# Properties predicted by machine learning for real and hypothetical materials (not calculations)

LaZn2PN4 (space group I-42m); ML-r2SCAN meta-GGA; m_pol (holes) 1.04 m0